Surrogate-model predictions

Compound  Method  Remark  Work of separation [J/m²]
film of CoPt(001) on LaRhO<sub>3</sub>(100)  estimated r2SCAN+rVV10  this method failed a lab check: work of separation  3.1
film of tetragonal YSi<sub>2</sub>(001) on Hg<sub>3</sub>S<sub>2</sub>Cl<sub>2</sub>(100)  estimated r2SCAN+rVV10  this method failed a lab check: work of separation  0.9
film of SrSn(001) on Ba<sub>2</sub>ZnAs<sub>2</sub>(010)  estimated r2SCAN+rVV10  this method failed a lab check: work of separation  0.6
P63/mcm Sc5Si3(0001) on P-3m1 Ag2BaS2(0001)  estimated r2SCAN+rVV10  this method failed a lab check: work of separation  2.7
P42/mnm RuO2(100) on P4/mbm V3B2(100)  estimated r2SCAN+rVV10  -  5.7
film of Au(111) on K<sub>2</sub>Pt(111)  estimated r2SCAN+rVV10  this method failed a lab check: work of separation  0.7
film of Au(100) on GaSb(100)  estimated r2SCAN+rVV10  this method failed a lab check: work of separation  1.6
film of Co<sub>2</sub>FeAl(111) on TiSi<sub>2</sub>(010) (Cmcm)  estimated r2SCAN+rVV10  -  4.7
film of Ni<sub>3</sub>C(11-23) on Mg(10-11)  estimated r2SCAN+rVV10  -  3
film of Ru<sub>7</sub>B<sub>3</sub>(11-20) on RuO<sub>2</sub>(110)  estimated r2SCAN+rVV10  -  2.9
film of NiSi<sub>2</sub>(110) on Ca<sub>3</sub>WO<sub>6</sub>(001)  estimated r2SCAN+rVV10  this method failed a lab check: work of separation  1.3
film of Ti<sub>3</sub>B<sub>4</sub>(001) on Cs<sub>2</sub>O(0001)  estimated r2SCAN+rVV10  this method failed a lab check: work of separation  0.3
film of LiTl(110) on AcH<sub>2</sub>(111)  estimated r2SCAN+rVV10  -  1
film of PaAs(100) on AlGaAs<sub>2</sub>(001) [zincblende (100)]  estimated r2SCAN+rVV10  this method failed a lab check: work of separation  1.6
film of LaTe(100) on HfB<sub>2</sub>(10-11)  estimated r2SCAN+rVV10  -  2.2
film of CuRhO<sub>2</sub>(10-11) on CsAu(100)  estimated r2SCAN+rVV10  -  1.4